| Compound | Space group | Functional | Result |
|---|---|---|---|
| Mo2S5 | P3m1 | ML-r²SCAN | electron mass m* in the basal (ab) plane 1.0 m_0 |
| ZrCu4Ge2 | P42/mnm | ML-r²SCAN | lowest plasma frequency ω_p 3.7 eV |
| SnF3 | Fm-3m | ML-r²SCAN | Debye temperature (Θ_D) 257 K |
| Al2Rh3Ir3 | Pmmm | ML-r²SCAN | CIELAB lightness 85 |
| AgCoS2 | P21/m | ML-r²SCAN | density 5.5 g cm⁻³ |
| Li6TaSe4Br3 | R3 | ML-r2SCAN shifted to the HSE06 gap | ordinary index n_o at 589 nm (E ⊥ c) 2.1 |
| Ni2Al6O11 | Pnnm | ML-r²SCAN | ω_LO,max 902 cm^-1 |
| RaPdO3 | P63/mmc | ML-HSE06 | density 8.3 g cm⁻³ |